Surrogate-model predictions

2H-WSe2, Hf at a W site beside a Ca atom occupying a W site
functional: ML-predicted HSE06
remark: shallow levels aren't counted
(-2/-3) level measured from the valence band maximum: 1.23 eV

hexagonal La2O3 (space group P-3m1), one Te atom in place of a host O atom paired with a single Te atom replacing O at nearest-neighbour distance
functional: ML-predicted HSE06
remark: shallow levels aren't counted
energy of the +6/+4 transition above the valence band top: 0.88 eV